compound; functional; remark; static relative permittivity εr
amorphous Al59N41 oxynitride with 50% N; ML-r²SCAN; a learned potential made the glass; 10.5